Surrogate-model predictions

Pm-3m ThRh3(111) on Pm-3m YPt3(111) by ML-estimated r2SCAN+rVV10 → work per unit area to separate the interface into two free surfaces 4.06 J/m^2